Learned estimates of DFT results for materials that may not exist.

Calculations on monoclinic Bi₃Te₄Cl (No. 12) with ML-r2SCAN+rVV10 yield a formation enthalpy of -0.39 eV/atom.
Calculations on Ge on Se's site in GeSe3 (Pna21) (in the growth that favours it most) with ML-r2SCAN+rVV10 with HSE06 band edges (remark: further charges may be stable) yield a midgap formation energy of 1.41 eV.